ML-r²SCAN+U predicts that CdSbPoO6 (space group P-31c) has an interband ε2 (1.25 eV) of 0.472.